Estimates from a network trained on simulations for materials that may not exist (not simulated directly)

Crystal  Symmetry  Case  Method  Remark  (+1/0) thermodynamic transition level above the valence band edge [eV]
β-barium hexafluorozirconate  -  interstitial F (F_i)  ML-r²SCAN with HSE06 band edges  further charges may be stable  1.15
boron thiophosphate (BPS4)  I222  Si-on-B substitution (Si_B)  ML-hybrid DFT (HSE06)  further charges may be stable  2.21
LiAl2VN4  Pmn21  N vacancy (Vac_N)  ML-DD-RSH-CAM  further charges may be stable  2.77
strontium titanate (SrTiO3)  R-3  La-on-Sr substitution (La_Sr)  ML-hybrid DFT (HSE06)  further charges may be stable  4.21